Estimates for ideal, clean interfaces

At the ML-r²SCAN+rVV10 level, SrS$_2$(112) (I4/mcm)/ThOSe(001) (P4/nmm) shows a work of separation of 0.44 J/m2. At the ML-r²SCAN+rVV10 level, Pt$_2$Si(112) (I4/mmm)/PtGe$_2$(010) (Pnnm) shows a work of separation of 2.41 J/m2. According to ML-r²SCAN+rVV10, Ir$_2$P(111) (Fm$\bar{3}$m)/TmTl(111) (Pm$\bar{3}$m) has a work of separation of 3.29 J/m2. According to ML-r²SCAN+rVV10, Li$_2$CN$_2$(101) (I4/mmm)/RhF$_3$(01$\bar{1}$2) (R$\bar{3}$c) has a work of separation of 1.37 J/m2. At the ML-r²SCAN+rVV10 level, Pm-3m MgPd(110) on P-6m2 WN(10-10) shows a work of separation of 1.7 J/m2. According to ML-r²SCAN+rVV10, HfB$_{12}$(111) (Fm$\bar{3}$m)/TaSb$_2$(001) (C2/m) has a work of separation of 4.25 J/m2. According to ML-r²SCAN+rVV10, Co(0001) (P6$_3$/mmc)/NbAs$_2$(10$\bar{1}$) (C2/m) has a work of separation of 2.6 J/m2. At the ML-r²SCAN+rVV10 level, TlCl(110) (Pm$\bar{3}$m)/ZnO(11$\bar{2}$0) (P6$_3$mc) shows a work of separation of 0.62 J/m2.